Values estimated by a neural network for real and hypothetical materials

When amorphous TiO2–Ta2O5–PbO (65.9 mol% TiO2, 19.8 mol% Ta2O5, 14.4 mol% PbO) is calculated with ML-r2SCAN+rVV10 (remark: a learned potential made the glass), the formation energy per atom (E_form) is -3.05 eV atom⁻¹.